Estimated by a model fitted to DFT

## bixbyite In<sub>2</sub>O<sub>3</sub>, Zn incorporated on the In sublattice neighboring Fe incorporated on the In sublattice
surrogate HSE06 results
remark: shallow levels aren't counted
(0/1+) defect level above the top of the valence band: 0.57 eV